Machine-learning estimates, not calculations

When a V$_{5}$Si$_{3}$(100)/Hf(10-10) stack is calculated with ML-predicted r2SCAN+rVV10, the ideal work of separation (W$_{sep}$) is 4.31 J/m^2. We ran ML-predicted r2SCAN+rVV10 on P63/mmc TlInS2(0001) on R-3m SrUO4(01-12) and found that its ideal work of separation (W$_{sep}$) is 0.3 J/m^2. When Fm-3m Al(111) on Fm-3m TiN(100) is calculated with ML-predicted r2SCAN+rVV10, the ideal work of separation (W$_{sep}$) is 1.2 J/m^2. We ran ML-predicted r2SCAN+rVV10 on P63/mmc CrSb(10-10) on Im-3m Mo(100) and found that its ideal work of separation (W$_{sep}$) is 3.59 J/m^2. When an YCuS$_{2}$(100)/Cu$_{2}$HgSiS$_{4}$(010) stack is calculated with ML-predicted r2SCAN+rVV10, the ideal work of separation (W$_{sep}$) is 0.71 J/m^2. We ran ML-predicted r2SCAN+rVV10 on the B-terminated AlB$_{2}$(0001) (aluminium diboride structure)/La(111) interface (remark: this method has passed no lab check, and failed one on pairs that react) and found that its separation work is 3.74 J/m^2. We ran ML-predicted r2SCAN+rVV10 on Fe(110) on B-ended ScB2(11−21) (aluminium diboride structure) (remark: this method has passed no lab check, and failed one on pairs that react) and found that its separation work is 4.66 J/m^2. When a CoPt(100)/TlSbTe$_{2}$(11-20) stack is calculated with ML-predicted r2SCAN+rVV10 (remark: this method failed a lab check: work of separation), the ideal work of separation (W$_{sep}$) is 1.91 J/m^2. We ran ML-predicted r2SCAN+rVV10 on a LaSn$_{3}$(100)/BiOCl(001) stack (remark: this method failed a lab check: work of separation) and found that its ideal work of separation (W$_{sep}$) is 0.61 J/m^2. When I4/mmm WSi2(110) on Immm Na2PtO2(001) is calculated with ML-predicted r2SCAN+rVV10 (remark: this method failed a lab check: work of separation), the ideal work of separation (W$_{sep}$) is 0.87 J/m^2. When a Ga$_{2}$Se$_{3}$(010)/ErNiSb(110) stack is calculated with ML-predicted r2SCAN+rVV10, the ideal work of separation (W$_{sep}$) is 1.36 J/m^2. We ran ML-predicted r2SCAN+rVV10 on the LaPO$_{4}$(001) (monazite structure)/Al(111) interface (remark: this method failed a lab check: a work of adhesion's change between two substrates) and found that its separation work is 0.74 J/m^2.